Output of a DFT surrogate

When Li₄Al₄NiAu₃S₁₆ (I4₁md) is calculated with ML-DFT-r2SCAN, the estimated least direct gap is 0.47 eV.

When Cs₂Mg(N₃)₄ (Pca2₁) is calculated with ML-DFT-r2SCAN, the estimated least direct gap is 4.51 eV.

When Sr₃Si₂MoO₁₄ (P-6m2) is calculated with ML-DFT-HSE06, the estimated least direct gap is 3.61 eV.

When Sc2In3N5 (Pmn21) is calculated with ML-DFT-r2SCAN, the estimated least direct gap is 1.25 eV.

When LaHf₂NbN₆ (Pnma) is calculated with ML-DFT-HSE06, the estimated least direct gap is 1.58 eV.

When NaGaMo₂O₈ (C2/c) is calculated with ML-DFT-r2SCAN, the estimated least direct gap is 4.16 eV.

When NaCu₆VMo₅O₂₄ (P1) is calculated with ML-DFT-r2SCAN, the estimated least direct gap is 1.25 eV.

We ran ML-DFT-HSE06 on Sn₇(ZrO₃)₆Cl₂ (R-3) and found that its estimated least direct gap is 2.94 eV.

We ran ML-r2SCAN+rVV10 on Sb₃Si (P-4m2) and found that its estimated least direct gap is 0.45 eV.

We ran ML-DFT-r2SCAN on GdHfTaO₆ (P2₁/c) and found that its estimated least direct gap is 4.56 eV.

When RbLiSb2S4 (C2) is calculated with ML-DFT-HSE06, the estimated least direct gap is 2.26 eV.

We ran ML-DFT-HSE06 on YICl₂ (C2/m) and found that its estimated least direct gap is 4.63 eV.

When TlSBr (F-43m) is calculated with ML-DFT-HSE06, the estimated least direct gap is 2.03 eV.

When CsRb₂Au₃P₂ (R-3m) is calculated with ML-r2SCAN+rVV10, the estimated least direct gap is 1.45 eV.

When AlAsSe3 (R-3) is calculated with ML-GW (G0W0@r2SCAN), the estimated least direct gap is 2.42 eV.

When GaAl4P5 (Imm2) is calculated with ML-GW (G0W0@r2SCAN), the estimated least direct gap is 2.87 eV.